{"compound": "Cs4Ag2Ca2F11", "space_group": "P4mm", "method": "ML-HSE", "predicted VBM–CBM gap [eV]": 1.26}
{"compound": "Cu6GeO22Ta6Ti", "space_group": "P1", "method": "ML-r2SCAN, with HSE06's ε∞", "static dielectric constant ε_0": 34.3}
{"compound": "EuGdO8P2", "space_group": "C2/m", "method": "ML-GW (G₀W₀@r2SCAN)", "predicted VBM–CBM gap [eV]": 3.38}
{"compound": "Al8Ca3La", "space_group": "R3m", "method": "ML-r²SCAN", "B_0 [GPa]": 63}